Properties predicted by machine learning:

non-crystalline Ge0.27Sb0.46Se0.27 by ML-r2SCAN+rVV10 (remark: a learned potential made the glass) → formation energy E_f 0.0 eV/atom
amorphous Hf26Sb17S45Se12 by ML-r2SCAN+rVV10 (remark: a learned potential made the glass) → formation energy E_f -1.1 eV/atom